Approximate values from a learned model for real and hypothetical materials (not first-principles results)

At the ML-r²SCAN with HSE06's shift level, a-Ge–Si–Na–O (17.3 at.% Ge, 11.7 at.% Si, 8.7 at.% Na and 62.3 at.% O) (remark: a learned potential made the glass; this method failed a lab check) shows a refractive index n at λ = 633 nm of 1.585.

According to ML-r²SCAN with HSE06's shift, a-(B2O3)0.562(SiO2)0.438 (remark: a learned potential made the glass; this method failed a lab check) has a refractive index n at λ = 633 nm of 1.463.

At the ML-r²SCAN with HSE06's shift level, amorphous Si76Al24 oxynitride with 84% N (remark: a learned potential made the glass; this method failed a lab check) shows a refractive index n at λ = 633 nm of 1.976.

At the ML-r²SCAN with HSE06's shift level, amorphous Nb61Hf26Ta7Ti6 oxide (remark: a learned potential made the glass; this method failed a lab check) shows a refractive index n at λ = 633 nm of 2.138.

According to ML-r²SCAN with HSE06's shift, amorphous Si61Ti23Ba16 oxide (remark: a learned potential made the glass; this method failed a lab check) has a refractive index n at λ = 633 nm of 1.696.

According to ML-r²SCAN with HSE06's shift, amorphous B49Si27Cu24 oxynitride with 32% N (remark: a learned potential made the glass; this method failed a lab check) has a refractive index n at λ = 633 nm of 1.724.

According to ML-r²SCAN with HSE06's shift, a-(Al2O3)0.686(Y2O3)0.219(SrO)0.095 (remark: a learned potential made the glass; this method failed a lab check) has a refractive index n at λ = 633 nm of 1.749.

At the ML-r²SCAN with HSE06's shift level, amorphous Hf55Nb33Al12 oxide (remark: a learned potential made the glass; this method failed a lab check) shows a refractive index n at λ = 633 nm of 2.102.